Approximate values from a learned model

## Ra2PdSnO6 [P-1]
ML-r2SCAN results
predicted smallest same-k valence-to-conduction gap with SOC: 1.14 eV